Approximate values from a learned model for materials that may not exist (not simulated directly)

crystal  symmetry  case  functional  remark  result
Mg5Ti  Pmma  (001) surface plane  ML-r2SCAN  -  E_vac − EF 3.67 eV
Co–Fe–Nb glass (50 at.% Co, 34 at.% Fe and 16 at.% Nb)  -  -  ML-r2SCAN  a learned potential made the glass  mass density 8.49 g/cm3
Ba2P2O7  Pnma  -  ML-r²SCAN+rVV10  -  predicted band gap 5.88 eV
amorphous Sb–Se–S (26 at.% Sb, 43 at.% Se and 31 at.% S)  -  -  ML-r²SCAN+D3  a learned potential made the glass  formation energy E_f -0.06 eV/atom
W–Co–B–C glass (41 at.% W, 25 at.% Co, 26 at.% B and 8 at.% C)  -  -  ML-r2SCAN  a learned potential made the glass  ΔEf 0.11 eV/atom
Tl2InTaS5  Pnma  neutral V_S, S-rich conditions  ML-r²SCAN+rVV10  -  formation energy E_f 1.79 eV
amorphous Hf0.8Y0.2O1.9 on InAs  -  -  ML-r²SCAN with hybrid band edges  a learned potential made the glass; this method failed a lab check  band offset CBM(insulator) − CBM(semiconductor) 3.41 eV
a-SiO2/a-HfO2 (oxide layer: 75% Ag + 25% Gd)  -  -  ML-r2SCAN  a learned potential made the glass; this method failed a lab check; the HfO2 is largely crystalline  Vt shift -0.887 V
In0.25Al0.75N/Al0.375Ga0.625N on GaN(10−10)  -  -  ML-HSE06 + SOC  this method failed a lab check  band offset CBM(second layer) − CBM(first layer) 0.32 eV
TlMn2InTe4  Ima2  neutral V_Te, Te-rich conditions  ML-r2SCAN  -  formation energy E_f 2.03 eV
amorphous Ga0.6Zr0.4O1.7 on monolayer WS2  -  -  ML-r²SCAN with hybrid band edges  a learned potential made the glass; this method failed a lab check  band offset CBM(insulator) − CBM(semiconductor) 0.79 eV
Al  -  V in dilute solid solution  ML-r2SCAN  -  solution enthalpy referenced to the pure solute element -0.74 eV
La5MgAl9Zn4Pd2  C2/m  -  ML-r2SCAN  -  B0 75 GPa
amorphous Si-Mg-O-N (cation ratio Si:Mg = 87:13, N/(N+O) = 0.09)  -  -  ML-r²SCAN+rVV10  a learned potential made the glass  mass density 2.41 g/cm3
AlSbO4  P21/c  Sb and Al on each other's sites, charge: 0  ML-r2SCAN  -  close anti-site pair energy 1.59 eV
CsC2AsH6Se2  C2/c  (110) surface plane  an ML model of the study of adsorption in HSE06+D4 (starting from r²SCAN+rVV10's structures)  -  ΔE_ads of H (HSE06-D4) 0.88 eV
Hf5C3Te  C2/m  -  ML-r2SCAN  -  predicted band gap 0.00 eV
amorphous Ga71Nb18Zr11 oxide  -  -  ML-r²SCAN+rVV10  a learned potential made the glass  Young modulus 104 GPa
PtAs2(110) with a Cu(110) overlayer  -  -  ML-r²SCAN+rVV10 with HSE06 band edges  this method failed a lab check  n-type SBH 0.31 eV
CrSi2N4  Fd-3m  -  ML-r²SCAN, quasi-harmonic to first order  -  mean linear thermal expansion coefficient at room temperature from r2SCAN 3.9 ppm/K
PdAg6  R-3m  (10-17) surface plane  ML-r2SCAN  -  surface energy per unit area 1.03 J/m^2
CrNb2Se6  C2/m  (131) surface plane  ML-r²SCAN+rVV10  -  E_vac − EF 5.25 eV
AgAl5Se8  F-43m  (110) surface plane  ML-r2SCAN  -  surface energy per unit area 0.36 J/m^2
Ti3MnCu2Au  I4/mmm  -  ML-revTPSS  -  enthalpy of formation -0.21 eV/atom